Compound & Symmetry & Theory & Shear modulus [GPa] \\
\hline
trigonal MgZnCo$_3$Cu$_3$ & P$\bar{3}$m1 & ML-r2SCAN & 57 \\
hexagonal ErAgSn & P6$_3$mc & ML-r2SCAN & 47.5 \\
cubic Sc$_3$SnN & Pm$\bar{3}$m & ML-PBEsol & 79 \\
FeTb2Zn & Pmma & ML-r2SCAN & 30.3 \\